| compound | space group | method | remark | result |
|---|---|---|---|---|
| TiB₂ on a 4H-SiC(0001) substrate | - | ML-r2SCAN with HSE06 band edges | this method failed a lab check | E_c − E_F at the interface 0.88 eV |
| RbTlSiS₃ | Cc | ML-r2SCAN+rVV10, without spin-orbit coupling, over all directions | - | electron band mass 1.16 m₀ |
| In₃La₂O₄ (indium lanthanum oxide) | P-3m1 | ML-r2SCAN meta-GGA | - | bulk modulus 64 GPa |
| a-Te₀.₅₈Sn₀.₂₇Mg₀.₁₅O₁.₈₅ | - | ML-r2SCAN meta-GGA | a learned potential made the glass | total dielectric constant (electronic + ionic) 16.1 |